Within ML-r²SCAN+rVV10 with HSE06 band edges, R-3m LiPb(10-11) on R3m InGaZnO4(11-20) (remark: this method failed a lab check) is found to have an n-type SBH of -0.1 eV.
Within ML-r²SCAN+rVV10, amorphous 25Al2O3-38.7GeO2-36.2HfO2 (mol%) (remark: a learned potential made the glass) is found to have a formation energy relative to the pure elements of -2.9 eV/atom.
glassy silicon tantalum aluminum oxynitride (Si0.75Ta0.15Al0.1O1.302N0.482) was studied in ML-r2SCAN (remark: a learned potential made the glass), where its energy of formation (E_form) equals -2.3 eV/atom.
glassy aluminum boron oxynitride (Al0.83B0.17O1.018N0.321) was studied in ML-r²SCAN with HSE06's shift (remark: a learned potential made the glass; this method failed a lab check), where its estimated optical gap E_opt from Tauc extrapolation equals 5.1 eV.
Sc8SnV2Zr11 (space group #40) was studied in ML-r2SCAN, where its shear modulus G equals 39 GPa.
Within ML-r2SCAN, Bi4Co2Cu5Ga4 (space group #139) is found to have an estimated band gap of 0.0 eV.
Within ML-r²SCAN+rVV10, an ordered Zn0.5Hg0.5S(100) slab (space group #8) is found to have a valence band maximum below the vacuum level of 6.0 eV.
ZnSeO4·H2O (space group C2/c) was studied in ML-r2SCAN (remark: without LO-TO splitting), where its top zone-centre optical mode equals 3271 1/cm.
Within ML-r²SCAN with HSE06 band edges, a Li substitutional on Hg in ordered Mg0.75Hg0.25S (space group #215) (under the most favorable growth conditions for the defect) (remark: further charges may be stable) is found to have a formation energy ΔEf with the Fermi level at the center of the bandgap of 0.5 eV.
Within ML-r²SCAN+rVV10, C5H3CuIN3S (space group #14) is found to have a conduction-band effective mass of 6 m_e.
Within ML-r2SCAN, CaFeO6Te (space group #5) is found to have a low-frequency dielectric constant of 13.
ScIr2 on Ge(001) was studied in ML-r2SCAN, where its γ_int equals 0.3 J/m^2.
a MnRu5(110) slab (space group #65) was studied in ML-r²SCAN+rVV10, where its surface energy equals 3.2 J/m^2.
an Ag3Pd5Pt6Sc10(110) slab (space group #42) was studied in ML-r2SCAN, where its work function φ equals 3.8 eV.
Within ML-r²SCAN+rVV10, CaZrO3(100) on top of Nb3B2(110), lattice match 2 (remark: this method failed a lab check) is found to have an interface separation energy of 2.5 J/m^2.
SrCu(CO3)2 (space group C2/c) was studied in ML-HSE06, where its estimated band gap equals 3.8 eV.
Within ML-r²SCAN with HSE06 band edges, PtBi2 on GaN(10-10) (remark: this method failed a lab check) is found to have an n-type SBH of 1.3 eV.
Ga4HfLa7Ni7Pt (space group #157) was studied in ML-r2SCAN, where its plasma energy ħω_p equals 2.5 eV.
crystalline Hf3VN4 on amorphous HfSiO4 was studied in ML-r2SCAN (remark: a learned potential made the glass), where its unrelaxed work of separation equals 0.9 J/m^2.
FeMn4O10Pt (space group #143) was studied in ML-r²SCAN+U, where its estimated band gap equals 0.3 eV.
Within ML-HSE06, Zn2Hf3Zr2O12 (space group P-1) is found to have an estimated band gap of 5.5 eV.
an AgF3Ni(110) slab (space group #221) (from the bulk band edges) was studied in ML-r²SCAN+U, where its valence band maximum below the vacuum level equals 7.4 eV.
Pt(001) on W2B(101) (CuAl2 structure) was studied in ML-r²SCAN+rVV10 (remark: this method failed a lab check), where its work of interfacial separation per unit area equals 5.5 J/m^2.
Within ML-r2SCAN, a neutral O monovacancy in Nd2O7Ti2 (space group #227) (μ_O at the O-rich limit) is found to have a formation energy of 5.7 eV.